According to ML-HSE, the Ca_{Ga} defect in GaN [P6₃mc] (remark: further charges may be stable) has an acceptor ionization energy (0/-1) of 0.48 eV.
At the ML-r²SCAN level, amorphous 63.8Ga₂O₃·26.7Ta₂O₅·9.5GeO₂ (remark: a learned potential made the glass) shows a dielectric constant κ (static) of 12.4.
According to ML-HSE, Y6Sb5As [C2/m] has a predicted band-gap energy of 0.00 eV.
At the ML-r²SCAN level, the (202̄1) face of Sr₉Y₃Si₃Pb [P6₃/mmc] shows a vacuum work function of 2.66 eV.
According to ML-r²SCAN, Bi₂SiS₅ [Pna2₁] has a heat of formation of -0.54 eV/atom.
According to ML-r2SCAN+rVV10, amorphous 69SiO₂·31ZrO₂ (remark: a learned potential made the glass) has a Young modulus of 71 GPa.
At the ML-r2SCAN+rVV10 with HSE06 band edges level, a cubic MgSe(100)/cubic SrTiO₃(110) junction shows a hole barrier from MgSe into SrTiO₃ of 2.27 eV.
According to ML-r2SCAN+rVV10, SnAlI₃ [P4₁2₁2] has a predicted band-gap energy of 2.03 eV.
At the ML-r2SCAN+rVV10 level, the (010) face of Bi₂Ca₂S₅ [P1] shows an IP of 5.38 eV.
At the ML-DD-RSH-CAM level, the V_{O} defect in Mo₁₄NiMg₆AsO₅₁ [I4₁/acd] (remark: further charges may be stable) shows a transition level ε(+1/0) measured from the VBM of 3.30 eV.
At the ML-r²SCAN level, the (0001) surface of Hf2AuAl [P63/mmc] shows a vacuum work function of 3.79 eV.
At the ML-r²SCAN level, CrPtLiO₄ [Imma] shows an ε_elec from r2SCAN of 5.45.
At the ML-r2SCAN+rVV10 level, amorphous Zr92Si8 oxide (remark: a learned potential made the glass) shows a Young modulus of 135 GPa.
According to an ML model of a learned potential, a-As₄₂Sb₂₁Se₃₇ has a mass density of 4.84 g/cm3.
According to ML-RPBE, the (011̄4) face of MoZr₅C₆ [P3̄m1] has a H adsorption energy (RPBE) of -0.48 eV.
At the ML-DD-r2SCANH with spin-orbit coupling level, Zn₄Sr₆Si₁₀P₅N₁₅ [Pnn2] shows a predicted band-gap energy of 3.14 eV.
At the ML-r2SCAN+rVV10 level, Ga₃As₃H₄C₆ [C2] shows an effective mass of electrons of 0.88 m_e.
At the ML-r²SCAN level, Ti₄TaAcS₅ [R3] shows a predicted band-gap energy of 0.00 eV.
According to ML-r²SCAN, GaScO₂ [Cmcm] has a bulk resistivity at room temperature of 26.2 μΩ·cm.
According to ML-r2SCAN+rVV10, amorphous Cr54La39Sr7 oxide (remark: a learned potential made the glass) has a Young modulus of 56 GPa.
According to ML-r2SCAN+rVV10 with HSE06 band edges, a rhombohedral RbTmO₂(0001)/monoclinic AlGa₃N₄(010) [wurtzite (11-20)] junction (remark: 4f levels left out) has a hole barrier from RbTmO₂ into AlGa₃N₄ of 2.45 eV.
According to ML-r²SCAN, the (111) face of Al₂CuGaS₄ [P4/nbm] (from the bulk band edges) has an IP of 5.47 eV.
At the ML-r2SCAN+U level, PbIn₂CuO₆ [P2₁/c] shows a modulus of rigidity (G) of 53 GPa.
According to ML-r2SCAN+rVV10, amorphous Sc87B13 oxynitride with 50% N (remark: a learned potential made the glass) has a mass density of 3.66 g/cm3.
At the ML-r²SCAN level, AlPt₂Ba₂ [C2/c] shows an incompressibility of 57 GPa.
According to an ML model of a dielectric-dependent hybrid + spin-orbit coupling, a β-(AlₓGa₁₋ₓ)₂O₃ (x = 0.25)/β-AlₓIn₁₋ₓGaO₃ (x = 0.75) heterostructure on β-Al₁.₂₅In₀.₅Ga₀.₂₅O₃(2̄01) (remark: this method failed a lab check) has an electron barrier from β-Al₀.₅Ga₁.₅O₃ into β-Al₀.₇₅In₀.₂₅GaO₃ of 0.22 eV.
At the ML-r2SCAN+rVV10 level, Ca₃P₂ [R3̄c] shows an effective mass of electrons of 0.57 m_e.
At the ML-r²SCAN level, amorphous 62.4TiO₂·12.1Ta₂O₅·22GeO₂·3.5Nb₂O₅ (remark: a learned potential made the glass) shows a dielectric constant κ (static) of 19.8.
According to ML-r²SCAN, Pd₁₃Zn₄Mg₁₂Ca₁₀Ba₆ [P3] has a heat of formation of -0.49 eV/atom.
At the ML-HSE level, corundum-type Nb₂Co₄O₉ shows a high-frequency relative permittivity of 4.85.
According to ML-r2SCAN+rVV10 and HSE06, CaBi2SiO6 [Cmc21] has a low-frequency dielectric constant of 25.5.
At the ML-r²SCAN level, the (100) face of Sn₁₃Tc₄Mg₁₆Y₂ [I4̄3m] shows a vacuum work function of 3.95 eV.